Machine-learning estimates (not calculations).

We ran ML-r2SCAN shifted to the HSE06 gap on AgSiAs (space group R3m) and found that its efficiency of an ideal solar cell 0.5 μm thick by direct absorption is 19.6 %. When CoLaIrO6 (space group P-4m2) is calculated with ML-r2SCAN+U shifted to the HSE06 gap, the efficiency of an ideal solar cell 0.5 μm thick by direct absorption is 27.9 %. When C7H6BrFN2Te (space group No. 2) is calculated with ML-r2SCAN+rVV10 shifted to the HSE06 gap, the efficiency of an ideal solar cell 0.5 μm thick by direct absorption is 11.1 %. When Bi3Sb9Te12As4 (space group P21/m) is calculated with ML-r2SCAN+rVV10 shifted to the HSE06 gap, the efficiency of an ideal solar cell 0.5 μm thick by direct absorption is 12.0 %. When Cr3Cs2Cl2F6 (space group No. 14) is calculated with ML-r2SCAN+U shifted to the HSE06 gap, the efficiency of an ideal solar cell 0.5 μm thick by direct absorption is 0.1 %. When rubidium potassium yttrium fluoride (Rb2KYF6) (space group No. 139) is calculated with ML-r2SCAN shifted to the HSE06 gap, the efficiency of an ideal solar cell 0.5 μm thick by direct absorption is 0.0 %. When LiPb2CrCl8 (space group P2/m) is calculated with ML-r2SCAN+rVV10 shifted to the HSE06 gap, the efficiency of an ideal solar cell 0.5 μm thick by direct absorption is 2.6 %. We ran ML-r2SCAN shifted to the HSE06 gap on PtNa2H2F8 (space group No. 12) and found that its efficiency of an ideal solar cell 0.5 μm thick by direct absorption is 0.0 %. We ran ML-r2SCAN shifted to the HSE06 gap on PtTa3O6F6 (space group No. 139) and found that its efficiency of an ideal solar cell 0.5 μm thick by direct absorption is 8.6 %. When sodium lead niobium selenide (Na3Pb2NbSe6) (space group No. 154) is calculated with ML-r2SCAN+rVV10 shifted to the HSE06 gap, the efficiency of an ideal solar cell 0.5 μm thick by direct absorption is 27.0 %. When InWO4F (space group C2/m) is calculated with ML-r2SCAN shifted to the HSE06 gap, the efficiency of an ideal solar cell 0.5 μm thick by direct absorption is 0.0 %. We ran ML-r2SCAN shifted to the HSE06 gap on cesium thallium tin fluoride (Cs2Tl13Sn3F35) (space group No. 39) and found that its efficiency of an ideal solar cell 0.5 μm thick by direct absorption is 0.1 %.